Output of a DFT surrogate for real and hypothetical materials (not first-principles results)

Q: What does ML-r²SCAN give for crystalline IrPt on a-HfO2 (remark: a learned potential made the glass)?
A: The unrelaxed work of separation is 1.41 J/m².